These calculated values have been blurred a little, so none is exact.

The approximate DFT-HSE06 functional places the migration barrier (in all three dimensions) for Cl migration by the vacancy mechanism in ZnTe (F-43m, zinc-blende, on Te's site, paired with a vacancy of Te, charge +1) at 2.1 eV.
If approximate DFT-HSE06 is used for a pair made of iron at the gallium position and magnesium at the gallium position in monoclinic gallium sesquioxide, the resulting binding energy (positive if they attract) (between neutral defects) is about 0.28 eV.
The short answer is that the approximate r²SCAN with HSE06 band edges electron barrier for YGe on β-Ga2O3(100) (remark: this method failed its lab check) is about 0.61 eV.
Approximate r²SCAN+rVV10 unrelaxed work of separation for ML ZrSe3/RhTe2: 0.23 J/m².
Modelling a pair made of fluorine at the carbon position and phosphorus at the silicon position in 4H-carborundum with approximate DFT-HSE06, one finds that the binding energy (positive if they attract) (between neutral defects) is about 2.0 eV.
Result for N in place of Si at the interface of GaP on Si(001) (1.69×10¹⁴ per cm²) (remark: another sort of site lies lower), approximate DFT-HSE06 level, segregation energy (from the interior of Si): -0.51 eV.
For C_N at the In0.25Ga0.75N/GaN(0001) interface (2.85×10¹⁴ per cm²), the segregation energy (from the interior of GaN) expected from approximate DFT-r2SCAN is -0.2 eV.
For a pair made of fluorine at the oxygen position and the hydrogen interstitial in tetragonal strontium titanium trioxide (remark: sensitive to the host's soft mode; the perfect host can distort, which the reference lacks), the approximate DFT-HSE06 binding energy (positive if they attract) (between neutral defects) is about -0.19 eV.
Turning to the B-on-Si defect in atomic layer 3 (site 1, next to 4 Si atoms) of the Si/amorphous Ti0.50Si0.50 junction, sample 11, the approximate r²SCAN (VASP, relaxed) segregation energy from the bulk amounts to about -0.6 eV.
Estimated upper bound on the migration barrier (within the (0 1 0) plane) for N migration by the interstitial mechanism in HfZrO4 (Pc, ordered ferroelectric, charge -3) (approximate DFT-r2SCAN): 1.46 eV.
What does approximate DFT-r2SCAN give for the migration barrier (in all three dimensions) of Sn migration by the interstitial mechanism in GaP (F-43m, zinc-blende, charge +2)? 1.58 eV.
According to approximate r²SCAN+rVV10 with HSE06 band edges, the electron barrier for MgTi2O5(001) covered by Ru2Si(100) (remark: this method failed a lab check: a barrier's change between two metals on one substrate) equals 0.65 eV.
Turning to the In-on-Si defect in atomic layer 3 (site 4, next to 4 Si atoms) of the Si/amorphous Ti0.33Si0.67 junction, sample 3, the approximate r²SCAN (VASP, relaxed) shift of the electron barrier amounts to about 0.5 eV.
According to approximate r²SCAN with hybrid band edges, the electron barrier for a 4H-SiC channel with an amorphous Hf0.8Y0.2O1.9 dielectric (remark: a learned potential made the glass; this method failed a lab check: barrier for electrons) equals about 0.8 eV.
In the case of BiOCl on phosphorene, the electron barrier from the lower sheet into the upper from approximate r²SCAN+rVV10 with HSE06 band edges is -0.6 eV.
The table lists the approximate DFT-r2SCAN segregation energy (from the interior of Si0.75Ge0.25) for Na_i at the Si0.75Ge0.25/Si(001) heterointerface (0.84×10¹⁴ per cm²) (remark: the alloy is an ordered stand-in) as about 0.0 eV.
Approximate r²SCAN+rVV10 with HSE06 band edges puts the electron barrier from the lower sheet into the upper for a bilayer with GaTe on top of BiOBr at 1.27 eV.
The vacancy formation energy for vacancy-mediated indium diffusion on the titanium sublattice in hcp titanium, according to approximate DFT-r2SCAN, is 1.82 eV.
